# Learned estimates of DFT results for real and hypothetical materials

With ML-r2SCAN, we obtain for La₂TiW₄Ga₃ (P4̄m2, No. 115) an elastic constant (C12) of 104 GPa. With ML-r2SCAN, we obtain for Co₄AlS₈ (F4̄3m, No. 216) an elastic constant (C12) of 68 GPa. With ML-r2SCAN, we obtain for Y₂Sc₂Al₆InFePt₄ (Fmm2, No. 42) an elastic constant (C12) of 79 GPa. Calculations on Er2SnSbPd2 (P-3m1) with ML-r2SCAN yield an elastic constant (C12) of 91 GPa. With ML-r2SCAN+U, we obtain for CuSiFe2O6 (R3) an elastic constant (C12) of 171 GPa. With ML-r2SCAN, we obtain for PdIr₅ (P4/mmm, No. 123) an elastic constant (C12) of 175 GPa. With ML-r2SCAN+U, we obtain for Ba₃CrSb₂O₉ (P2₁, No. 4) an elastic constant (C12) of 64 GPa. With ML-r2SCAN, we obtain for La3N (R-3m) an elastic constant (C12) of 27 GPa. Calculations on ScNi₃Cu₂ (Imma, No. 74) with ML-r2SCAN yield an elastic constant (C12) of 116 GPa. Calculations on CsZr₅N₆ (P3̄m1, No. 164) with ML-r2SCAN yield an elastic constant (C12) of 103 GPa. Calculations on GaHf₃N₄ (Pm3̄m, No. 221) with ML-r2SCAN+rVV10 yield an elastic constant (C12) of 134 GPa. Calculations on Sc₆Fe₂Cu₆Pt₂Rh₉ (I4/mmm, No. 139) with ML-r2SCAN yield an elastic constant (C12) of 134 GPa. Calculations on Zr₄RuGa₅ (P4/mmm, No. 123) with ML-r2SCAN yield an elastic constant (C12) of 88 GPa. With ML-r2SCAN+rVV10, we obtain for C₁₀H₁₈CaBr₂N₂O₄ (P2₁/c, No. 14) an elastic constant (C12) of 12 GPa. With ML-r2SCAN, we obtain for Mn₃V₃Co₆B₈ (R3̄m, No. 166) an elastic constant (C12) of 141 GPa. Calculations on Ag₂PdAl₃ (R3̄m, No. 166) with ML-r2SCAN yield an elastic constant (C12) of 92 GPa.